Note: every value here is a machine-learned estimate of the named method's result; none was calculated or measured. Some random noise has been added.

The bulk-to-interface transfer energy (dopant energy at the best interface site minus that in the semiconductor) for the Fe_i defect at the Si(110) face beneath a layer of ScRh3 (remark: an idealized interface), according to estimated r2SCAN, is -2.9 eV.
The E_bind (neutral pair from neutral constituents, isolated defects minus complex) that estimated HSE06 assigns to a vacancy of Ge next to Cl on Ge's site in diamond-cubic Ge (Fd-3m) is about 1.7 eV.
Estimated r2SCAN | the RuAl(110)/SrHfO3(001) (orthorhombic perovskite structure) boundary decorated with 2.1e14 S atoms per square centimetre (remark: not checked against measurements) | interfacial work of separation | 0.8 J m⁻²
The separation energy per unit area (after relaxation, impurity kept on the side that minimizes the energy) for a film of Sr(111) on Al-ended V2AlC(0001) (211 MAX structure) with Cr at 2.14 monolayer coverage at the interface (remark: this method has passed no lab check, and failed one on pairs that react), according to estimated r2SCAN+rVV10, is about 1.9 J m⁻².
The estimated r2SCAN functional places the segregation energy per atom (most stable interface position minus a position inside the semiconductor) for Ni at an interstitial site at the buried interface of ZrGe2-covered Si(100) (remark: an idealized interface) at -1.04 eV.
At the estimated HSE06 level, the binding energy (positive if they attract) (between neutral defects) for the Au interstitial complexed with the Mn interstitial in zinc-blende Si0.5Ge0.5 (chemically ordered alloy) is 1.4 eV.
In the case of Zr at an interstitial site at the plane of contact between Y and Si(100) (remark: an idealized interface), the segregation energy (minimum dopant energy over interface sites minus its energy within the semiconductor) from estimated r2SCAN is about -2.1 eV.
In the case of an extra W atom between lattice sites at the interface of Mo3Ga on Si(110) (remark: an idealized interface), the segregation energy (negative when the best interface site is more stable than a site inside the semiconductor) from estimated r2SCAN is about -3.1 eV.
The estimated HSE06 value of the capture energy (drop in energy on adding one neutral interstitial to the neutral cluster) for one Au atom in an interstitial position trapped by a vacancy decorated with two Zn on adjacent substitutional sites in diamond cubic Si (Fd-3m) is about 4.8 eV.
Using estimated r2SCAN, we find that the interfacial dopant segregation energy for substitutional B on the Ge site at the Sc/Ge(110) interface (remark: an idealized interface) is -1.0 eV.
If estimated HSE06 is used for the F–Ga complex (FSi–GaSi) in zinc-blende SiGe (F-43m, long-range-ordered alloy), the resulting pairing energy for neutral pair from neutral constituents (positive means attraction) is 1.1 eV.
For a film of Ru(0001) on Zr-ended CaZrO3(010) (orthorhombic perovskite structure) with 4.2 atoms/nm² of Al at the interface (remark: this method failed a lab check: a work of adhesion's change between two substrates), the estimated r2SCAN+rVV10 separation energy per unit area (after relaxation, impurity kept on the side that minimizes the energy) is about 2.6 J m⁻².
In estimated r2SCAN, the dopant segregation energy associated with Se occupying one Si site at the Si(110) face beneath a layer of Yb (remark: an idealized interface) is -2.16 eV.
The estimated HSE06 prediction for the binding energy (positive if they attract) (between neutral defects) of Co at an interstitial site next to Ag at an interstitial site (Co_i–Ag_i) in AlAs is 0.9 eV.
Modelling the centre in monolayer MoTe2 resulting from the capture of an added Nb atom on top of the layer by an empty Te lattice site with estimated HSE06, one finds that the pairing energy (isolated neutral defects minus neutral pair, positive if bound) is 1.0 eV.
Estimated r2SCAN relaxed work of separation (cost per unit area of detaching the film, with the impurity on the more favourable face) for the Cd(0001)/B-ended ZrB2(0001) (aluminium diboride structure) stack with 2.9 atoms of F per square nanometre between the layers (remark: not checked against measurements): 1.0 J m⁻².
